Output of a DFT surrogate for possibly hypothetical materials (not first-principles results):

GaPtAl2 (space group Fm-3m) by ML-r2SCAN → direction-averaged coefficient of linear thermal expansion (CLTE) at 300 K 15.2 ppm/K
Cs2MoBrF5 (space group I4mm) by ML-r²SCAN+U+rVV10 (remark: without LO-TO splitting) → top zone-centre optical mode 568 cm-1